Learned estimates of DFT results for known or invented materials (not first-principles results)

We ran ML-r2SCAN on amorphous Bi77Sn13Ge10 oxide (remark: a learned potential made the glass) and found that its εs is 23.3.

We ran ML-r2SCAN on W and Sm on each other's sites in CsSmW2O8 (C2/c) (charge: 0) and found that its formation energy of a close antisite pair is 4.18 eV.

When the InxAl1−xAs (x = 0.75)/In0.1875Al0.25Ga0.5625Sb heterojunction, pseudomorphic on GaSb(110) is calculated with ML-HSE06+SOC (remark: this method failed a lab check), the CBM of the second layer relative to the first layer is 0.94 eV.

When a-In0.38Sn0.37Al0.25Ox is calculated with ML-r2SCAN with HSE06's shift (remark: a learned potential made the glass; this method failed a lab check), the predicted Tauc-plot optical bandgap is 2.57 eV.

When the KNbO3/YAlxSc1−xO3 (x = 0.5) heterojunction, pseudomorphic on SrTiO3(001) is calculated with an ML model of a dielectric-dependent hybrid+SOC (remark: this method failed a lab check), the VBM of the first layer relative to the second layer is 0.15 eV.

We ran ML-r2SCAN+rVV10 on Sr13H28C8N5O8 (P-1) and found that its electron effective mass m* is 2.8 m_e.

When AlF3 (R-3c) is calculated with ML-r2SCAN, the static dielectric constant κ is 4.75.

We ran ML-r2SCAN+rVV10 on CH2ClCdN5 (P21/c) and found that its electron effective mass m* is 1.38 m_e.

When amorphous Si41H31N17C11 at 2.254 g/cm³ is calculated with ML-r2SCAN (remark: a learned potential made the glass), the εs is 8.6.

We ran ML-HSE06 on a carbon atom occupying an antimony lattice site in RhSb2 (P21/c) (remark: further charges may be stable) and found that its (0/-1) acceptor level above the valence band is 0.05 eV.

We ran ML-r2SCAN on CdTi on amorphous Al2O3 (remark: a learned potential made the glass) and found that its rigid work of separation is 1.21 J/m2.

When Pn-3m SiC2N4(110) on Fm-3m Au(111) is calculated with ML-r2SCAN+rVV10 (remark: this method failed a lab check), the work of separation is 0.60 J/m2.

When the (101) surface of Cd3V2O8 (P21) is calculated with ML-r2SCAN+rVV10, the ionization potential is 7.11 eV.

We ran ML-r2SCAN on Ti2PdRu (P321) and found that its predicted E_gap is 0.00 eV.

When the strontium vacancy in Cs3RbSrH12Ir2 (F-43m) is calculated with ML-r2SCAN+rVV10 with HSE06 band edges (remark: further charges may be stable), the (0/-1) acceptor level above the valence band is 1.63 eV.

When an oxygen atom occupying a fluorine lattice site in LiAg2SeF7 (P63/mcm) is calculated with ML-HSE06 (remark: further charges may be stable), the (0/-1) acceptor level above the valence band is 1.49 eV.